Machine-learning estimates, not calculations

| formula | symmetry | case | functional | remark | result |
|---|---|---|---|---|---|
| 2H-MoS2 | P63/mmc | Ta_Mo-Mn_i complex | estimated HSE06 | shallow levels aren't counted | E_C − ε(+1/0) 0.17 eV |
| bulk 2H-WS2 | - | O at an interstitial site and the N_i defect side by side | ML-HSE06 | shallow levels aren't counted | transition level above valence band (0/-1) 0.73 eV |
| wurtzite AlN | P63mc | C on N's site next to interstitial Li | estimated HSE06 | - | Fermi-level-dependent binding energy at the conduction band's bottom 0.83 eV |
| beta-Si3N4 | - | substitutional Li on the Si sublattice next to Ta on the Si site | surrogate HSE06 | shallow levels aren't counted | ε(-1/-2) above the valence band maximum 1.96 eV |
| zinc-blende GaAs | - | I-on-As substitution and B occupying one Ga site on neighbouring sites | surrogate HSE06 | - | reaction energy gain for B_Ga(0) + I_As(+2) → B_Ga–I_As(+2) 0.02 eV |
| beta-Ga2O3 | - | Sc on the Ga sublattice next to the V_Ga defect | surrogate HSE06 | - | fixed-charge binding energy (q = 0) 0 eV |
| hexagonal GaN | - | nearest-neighbour pair of interstitial Li and a single Ga vacancy | ML-estimated HSE06 | - | binding energy when E_F lies at mid-gap 2.52 eV |
| HfZrO4 | Pc | substitutional W on the Zr sublattice next to a V_O vacancy, an ordered alloy | estimated HSE06 | shallow levels aren't counted | -1/-2 charge-state transition energy above the VBM 4.65 eV |
| BAs | - | -1 state of vacancy-assisted Nb on B sites (with V_B), zinc-blende | ML-estimated r2SCAN | - | hopping barrier for long-range diffusion 3.76 eV |
| rock-salt MgO | - | Be substituting for Mg next to a Ni atom at an interstitial site | ML-HSE06 | shallow levels aren't counted | thermodynamic -1/-2 level above the valence band 6.41 eV |
| polar orthorhombic HfO2 | - | In on the Hf sublattice directly beside a single Ta atom replacing Hf | ML-HSE06 | - | energy lowering upon pairing, In_Hf(-1) + Ta_Hf(-1) → In_Hf–Ta_Hf(-2) -0.1 eV |
| θ-Al2O3 | - | nearest-neighbor pair of Ti at an Al site and substitutional C on the O sublattice | ML-predicted HSE06 | shallow levels aren't counted | transition level above valence band (+5/+4) 0.67 eV |
| ZnO | P63mc | Fe migration by the interstitial mechanism, wurtzite, charge +1 | ML-predicted r2SCAN | - | energy barrier for diffusion (excluding formation) 0.47 eV |
| cubic Sc2O3 | Ia-3 | C_O-N_O complex | estimated HSE06 | - | pair binding energy at total charge +7 -0.2 eV |
| cubic BN | - | Se on the N site next to the N vacancy | ML-predicted HSE06 | shallow levels aren't counted | E(+2/+1) − E_VBM 3.21 eV |
| Si2N2O | Cmc21 | 1NN complex of Zr on the Si sublattice with As on the O sublattice | ML-predicted HSE06 | shallow levels aren't counted | transition level for +3/+2 relative to the VBM 0.66 eV |